Surrogate-model predictions

At the ML-estimated r2SCAN+rVV10 level, the monoclinic TaSe3(001)/orthorhombic BaZnF4(010) interface (remark: this method failed a lab check: work of separation) shows a work of separation (WoS) of 0.2 J/m².
According to ML-estimated r2SCAN+rVV10, the trigonal CaZn2P2(0001)/wurtz-stannite Cu2HgSiS4(110) interface has a work of separation (WoS) of 0.5 J/m².
At the ML-estimated r2SCAN+rVV10 level, the cubic NiAl(110)/tetragonal InGaAs2(100) [zincblende (110)] interface (remark: this method failed a lab check: work of separation) shows a work of separation (WoS) of 1.6 J/m².
According to ML-estimated r2SCAN+rVV10, the perovskite CaSnO3(001)/orthorhombic SrSnO3(001) interface has a work of separation (WoS) of 3.2 J/m².
According to ML-estimated r2SCAN+rVV10, Fm-3m Co2MnSi(110) on Pnma GdScO3(100) (remark: this method failed a lab check: work of separation) has a work of separation (WoS) of 1.6 J/m².
At the ML-estimated r2SCAN+rVV10 level, the tetragonal W2B(001)/tetragonal Cu2CdGeSe4(001) interface (remark: this method failed a lab check: work of separation) shows a work of separation (WoS) of 3.1 J/m².
At the ML-estimated r2SCAN+rVV10 level, the cubic NdSe(100)/hexagonal Pt2Si3(10-10) interface shows a work of separation (WoS) of 1.7 J/m².
At the ML-estimated r2SCAN+rVV10 level, P6222 NbSi2(10-10) on P3221 SiO2(10-11) (remark: this method failed a lab check: work of separation) shows a work of separation (WoS) of 2.5 J/m².
According to ML-estimated r2SCAN+rVV10, the cubic HfRu(111)/orthorhombic BaSi2O5(100) interface (remark: this method failed a lab check: work of separation) has a work of separation (WoS) of 1.1 J/m².
According to ML-estimated r2SCAN+rVV10, the bcc K(110)/cubic Sc3InN(100) interface has a work of separation (WoS) of 0.8 J/m².
At the ML-estimated r2SCAN+rVV10 level, the tetragonal ScPO4(110)/tetragonal CsN3(112) interface shows a work of separation (WoS) of 0.7 J/m².
At the ML-estimated r2SCAN+rVV10 level, the ZrSi2-type HfGe2(010)/hexagonal Zr5Si3(10-10) interface shows a work of separation (WoS) of 3.9 J/m².
At the ML-estimated r2SCAN+rVV10 level, the hexagonal WC(11-20)/cubic LuS(100) interface shows a work of separation (WoS) of 2.4 J/m².
According to ML-estimated r2SCAN+rVV10, Pm-3m ScRh3(110) on P4/nmm Ta2Se(001) has a work of separation (WoS) of 1.7 J/m².
According to ML-estimated r2SCAN+rVV10, the tetragonal TaO2(101)/orthorhombic ScAlN2(010) [wurtzite (10-10)] interface (remark: this method failed a lab check: work of separation) has a work of separation (WoS) of 2.5 J/m².
According to ML-estimated r2SCAN+rVV10, the rutile RuO2(100)/rhombohedral La2GeI2(0001) interface (remark: this method failed a lab check: work of separation) has a work of separation (WoS) of 0.3 J/m².
According to ML-estimated r2SCAN+rVV10, the hexagonal Mg(10-10)/trigonal SrZn2P2(0001) interface (remark: this method failed a lab check: work of separation) has a work of separation (WoS) of 1 J/m².
At the ML-estimated r2SCAN+rVV10 level, the cubic TiC(100)/tetragonal BPO4(100) interface (remark: this method failed a lab check: work of separation) shows a work of separation (WoS) of 0.4 J/m².
According to ML-estimated r2SCAN+rVV10, La(001) in contact with CaMoO4(112) (scheelite structure) (remark: this method failed a lab check: a work of adhesion's change between two substrates) has an interfacial cleavage energy of 1.7 J/m².
According to ML-estimated r2SCAN+rVV10, the tetragonal Sn(100)/B1 NaI(100) interface (remark: this method failed a lab check: work of separation) has a work of separation (WoS) of 0.3 J/m².
At the ML-estimated r2SCAN+rVV10 level, the tetragonal Ti4O5(100)/β-Mo2N(001) interface shows a work of separation (WoS) of 3 J/m².
According to ML-estimated r2SCAN+rVV10, the monoclinic Sb2AsS2(20-1)/cubic RbAu(110) interface has a work of separation (WoS) of 0.7 J/m².
According to ML-estimated r2SCAN+rVV10, Ru(0001) in contact with HfO2(110) (polar orthorhombic hafnia structure) (remark: this method failed a lab check: a work of adhesion's change between two substrates) has an interfacial cleavage energy of 2 J/m².
According to ML-estimated r2SCAN+rVV10, P63/mmc La(0001) on Pbcn CaB2O4(001) (remark: this method failed a lab check: work of separation) has a work of separation (WoS) of 0.7 J/m².
At the ML-estimated r2SCAN+rVV10 level, the hexagonal PtSb(10-10)/tetragonal Ba2ZnN2(001) interface (remark: this method failed a lab check: work of separation) shows a work of separation (WoS) of 1.2 J/m².
At the ML-estimated r2SCAN+rVV10 level, the face-centered cubic Ag(110)/orthorhombic W2C(010) interface shows a work of separation (WoS) of 2.7 J/m².
According to ML-estimated r2SCAN+rVV10, the fcc Rh(100)/monoclinic BiO2(100) interface (remark: this method failed a lab check: work of separation) has a work of separation (WoS) of 2.1 J/m².
At the ML-estimated r2SCAN+rVV10 level, the cubic YPt3(111)/β-Mo2N(001) interface shows a work of separation (WoS) of 3.3 J/m².
According to ML-estimated r2SCAN+rVV10, the monoclinic TaSb2(20-1)/cubic NiAl(111) interface has a work of separation (WoS) of 2.1 J/m².
At the ML-estimated r2SCAN+rVV10 level, Fm-3m YP(100) on R-3m MoB2(10-14) shows a work of separation (WoS) of 1.8 J/m².
At the ML-estimated r2SCAN+rVV10 level, the tetragonal HfO2(100)/cubic SrCl2(110) interface shows a work of separation (WoS) of 1.4 J/m².
According to ML-estimated r2SCAN+rVV10, the orthorhombic PdSi(111)/fcc Au(111) interface has a work of separation (WoS) of 2.3 J/m².